These calculated values have been blurred a little, so none is exact

approximate DFT-r2SCAN run on yttrium aluminum garnet (Y3Al5O12) (Ia-3d, no. 230), vanadium interstitial migration, garnet, q = +2, unpaired electrons: 3 finished: 3D migration energy barrier Em = 0.95 eV